{"formula": "As1 Sr1", "sg": "#189", "case": "Te-on-As substitution, in the growth limit that most favours this defect", "xc": "ML-r²SCAN+rVV10 with HSE06 band edges", "remark": "further charges may be stable", "formation energy with Fermi level at valence band top (charge -1) [eV]": 1.39}
{"formula": "F6 Ge1 Sr1", "sg": "#148", "case": "Sr-site vacancy, in the growth limit that most favours this defect", "xc": "ML-r²SCAN with HSE06 band edges", "remark": "further charges may be stable", "formation energy with Fermi level at valence band top (charge -1) [eV]": 6.04}